Machine-learning estimates for possibly hypothetical materials.

According to ML-r2SCAN+rVV10, C7N2S2F5 (space group C2/c) has a bulk modulus B of 15 GPa.
According to ML-PBEsol, BiSn2In4 (space group R-3m) has a bulk modulus B of 45 GPa.
At the ML-r²SCAN level, V5Pt2Sr5 (space group Cmcm) shows a bulk modulus B of 37 GPa.
According to ML-r²SCAN, LiFeGe2Pt8 (space group P42mc) has a bulk modulus B of 207 GPa.